{"formula": "(010) SrGa2(As2O7)2 surface", "sg": "#2", "case": "from the bulk band edges", "xc": "ML-hybrid DFT (HSE06)", "VBM depth below vacuum [eV]": 9.19}